Surrogate-model predictions

KSrAs2O6F in P-1; ML-DFT-r2SCAN (remark: without LO-TO splitting); highest optical phonon frequency at Γ: 935 cm-1
Ga6Bi4O12Te3 in Fd-3m; ML-DFT-r2SCAN (remark: without LO-TO splitting); highest optical phonon frequency at Γ: 705 cm-1
CsNa2AlO3 in C222_1; ML-DFT-r2SCAN (remark: without LO-TO splitting); highest optical phonon frequency at Γ: 759 cm-1
NiPdF6 in R-3; ML-r2SCAN+U (remark: without LO-TO splitting); highest optical phonon frequency at Γ: 588 cm-1